ordered Ge0.5Sn0.5Te2 (0 1 0) (Cmc21) / ML-r2SCAN+rVV10 / ionization energy 4.71 eV
PbS(110) (Fm-3m)/SrAgP(10-14) (P63/mmc) interface / ML-r2SCAN+rVV10 (remark: this method failed a lab check) / work of separation 0.97 J/m²
I41/amd ZrSiO4(100) on F-43m ZnTe(110) / ML-r2SCAN+rVV10 (remark: this method failed a lab check) / work of separation 0.60 J/m²
InAlSb (25% In)/In0.3125Ga0.6875As0.1875Sb0.8125 heterostructure on a (001) In0.5625Al0.4375Sb substrate / ML-HSE06 + SOC (remark: this method failed a lab check) / hole barrier from the first layer into the second -0.37 eV
La2Ir2In (2 0 -1) (C2/c) / ML-DFT-r2SCAN / surface energy 1.00 J/m2
NbPd5P (R3c) / ML-DFT-r2SCAN / plasma frequency 2.58 eV
amorphous Ge22Si16Se62 / an ML model of a learned potential / density 3.77 g/cm³
RbAl2 (Imma) / ML-DFT-r2SCAN / shear modulus 16.5 GPa
amorphous Zr68N32 / ML-DFT-r2SCAN (remark: a learned potential made the glass; the modulus is about 15% above a fully relaxed glass's) / Young's modulus 147 GPa
ScNi2Sn (Fm-3m) / ML-DFT-r2SCAN / bulk modulus 139 GPa
BN(0001) (P63/mmc)/FeSi(100) (P213) interface / ML-r2SCAN+rVV10 (remark: this method failed a lab check) / work of separation 0.50 J/m²
amorphous Ge8Se87Si5 / ML-r2SCAN+D3 (remark: a learned potential made the glass) / estimated gap without tail states 1.74 eV
amorphous Bi0.39Hf0.26Ti0.2Si0.15O1.805 / ML-DFT-r2SCAN (remark: a learned potential made the glass) / static dielectric constant 20.6
BL FeBr3 / ML-r2SCAN+rVV10 (remark: this method failed a lab check) / work of separation 0.202 J/m²
amorphous Ge14As3Te83 / an ML model of a learned potential / density 5.48 g/cm³
V2B3 in contact with AlGaN2(0001) / ML-r2SCAN with HSE06 band edges (remark: this method failed a lab check) / electron barrier 1.98 eV
Sn(100) coating on Y2O3(110) / ML-r2SCAN+rVV10 (remark: this method failed a lab check) / work of separation 0.84 J/m²
LiV9Mo6Pd2Se24 (40-41) (R3m) / ML-DFT-PBEsol / work function 4.91 eV
AgHgInSe3 (Cm), Ag vacancy / ML-DD-RSH-CAM (remark: further charges may be stable) / transition level above valence band (+1/0) 0.01 eV
YMg(100) (Pm-3m)/Ge(100) (Fd-3m) / ML-r2SCAN+rVV10 with HSE06 band edges (remark: this method failed a lab check) / electron barrier 0.49 eV
amorphous Si0.67K0.33O1.505 / ML-r2SCAN with HSE06's shift (remark: a learned potential made the glass; this method failed a lab check) / estimated Tauc gap 6.04 eV
MgSSe (12.5% Se)/InAlAs (25% In) heterostructure on a (001) InP substrate / ML-HSE06 + SOC (remark: this method failed a lab check) / electron barrier from the first layer into the second -0.20 eV
CsNa2CuAg2Sb2 (C2/c) / ML-DFT-r2SCAN (remark: without LO-TO splitting) / top optical phonon 228 cm-1
In0.125Al0.5625Ga0.3125As0.9375P0.0625/In0.0625Ga0.9375P0.6875Sb0.3125 heterostructure on a (001) GaAs0.75P0.25 substrate / ML-HSE06 + SOC (remark: this method failed a lab check) / electron barrier from the first layer into the second 0.10 eV
HfOBr2 (Immm) / ML-r2SCANh (remark: without LO-TO splitting) / top optical phonon 612 cm-1
ZrNi in contact with BP(001) / ML-DFT-r2SCAN / interface energy 0.38 J/m²
Ti5CuAg2Te5As4 (Pm) / ML-r2SCAN+rVV10 / energy of formation -0.64 eV/atom
amorphous Si0.71N0.23C0.06 (mass density 2.463 g cm⁻³) / ML-r2SCAN+rVV10 (remark: a learned potential made the glass) / Young's modulus 148 GPa
amorphous Y54Si30Zr16 oxynitride with 40% N / ML-r2SCAN+rVV10 (remark: a learned potential made the glass) / Young's modulus 120 GPa
LaGaO3/BaHf0.5Ti0.5O3 on Ba0.5Ca0.5SnO3(001) / an ML model of a dielectric-dependent hybrid + SOC (remark: this method failed a lab check) / electron barrier from the first layer into the second -1.15 eV
ZnBeSe2 (I-42d), nitrogen-on-selenium substitution (NSe) / ML-DFT-HSE06 (remark: further charges may be stable) / transition level above valence band (+1/0) 0.04 eV
Si8ON7 (Fm-3m) / ML-DFT-r2SCAN / phonon-limited resistivity at 300 K 27.2 μΩ cm